Estimated by a model fitted to DFT

| Formula | Theory | Remark | Work of separation [J/m²] |
|---|---|---|---|
| MoN(11-20) (P63mc) deposited on CaPdF6(01-12) (R-3) | ML-estimated r2SCAN+rVV10 | this method failed a lab check: work of separation | 3.57 |